ML-r2SCAN+U gives the (101) facet of CaAs3O8 (C2/m) an ionization potential of 7.25 eV.